Predictions of a model fitted to DFT (not calculations)

ML-r2SCAN run on Ag2Zn2Be2Si3O11 [Imma], at 300 K finished: lattice thermal conductivity κl in the absence of isotopic disorder = 2.7 W/(m K)
ML-r2SCAN run on monoclinic Ta₄SrBa₇N₄O₁₂ [Pc] finished: effective mass of a hole (m*h) = 2.2 mₑ
ML-r2SCAN+rVV10 with HSE06 band edges run on I4₁/amd ZrSiO₄(110) on top of P4₁2₁2 MgAs₄(103) finished: VBO (ZrSiO₄ − MgAs₄) = -4.2 eV
ML-r2SCAN run on BaFeGaO4 [Cmc21], (100) surface finished: ionization potential (IP) = 4.5 eV
ML-r2SCAN run on monoclinic GaLi₄Sr₃Si₂P₆N [C2/c], at T = 300 K finished: lattice thermal conductivity κl in the absence of isotopic disorder = 2.3 W/(m K)
ML-r2SCAN+U+rVV10 run on orthorhombic Ti₂Tl₃Cl₉ [Cmc2₁] finished: conduction-band effective mass = 7 mₑ
ML-r2SCAN+rVV10 run on triclinic Sn₂ZnSiO₅ [P1] finished: predicted band gap = 1.9 eV
an ML model of a dielectric-dependent hybrid + spin-orbit coupling run on β-In₀.₅Al₁.₅O₃/β-Ga₂O₃ heterojunction on β-Al₁.₂₅In₀.₂₅Ga₀.₅O₃(001) (remark: this method failed a lab check) finished: VBO (β-Al₁.₅In₀.₅O₃ − β-Ga₂O₃) = -0.2 eV
ML-r2SCAN run on hexagonal InPdMg₂ [P6₃/mmc], (0001) surface plane finished: surface energy = 0.8 J/m²
ML-r2SCAN run on columbite-type zinc metavanadate, (010) surface plane finished: ionization potential (IP) = 8.5 eV
ML-r2SCAN run on CdS(10-10) covered by ZrNi finished: interfacial energy σ = -0.8 J/m²
ML-r2SCAN+rVV10 run on Hf₀.₈₃Lu₀.₁₇O₁.₉₁₅ glass (remark: a learned potential made the glass) finished: Young modulus = 145 GPa
ML-r2SCAN+rVV10 run on amorphous Al77Ag23 oxynitride with 20% N (remark: a learned potential made the glass) finished: Young modulus = 139 GPa
ML-r2SCAN with HSE06 band edges run on monoclinic SnKPS₄ [P2₁/c], C_S defect (remark: further charges may be stable) finished: (0/−1) thermodynamic transition level above the valence band edge = 1.1 eV
ML-r2SCAN run on cubic IrIn₃TiO₈ [Pm-3m] finished: predicted band gap = 0.4 eV
ML-r2SCAN+rVV10 run on monoclinic GdAgI₄ [P2/c], (110) surface plane finished: surface energy = 0.2 J/m²